Calculated results with some random noise added

Q: What does approximate HSE06 hybrid DFT give for Ga on As's site next to Ga on As's site in zinc-blende GaAs (F-43m)?
A: The binding energy E$_b$ (($\mathrm{Ga_{As}}$–$\mathrm{Ga_{As}}$)$^{+}$ formed from $\mathrm{Ga_{As}}^{0}$ + $\mathrm{Ga_{As}}^{+}$, positive if bound) is 0.62 eV.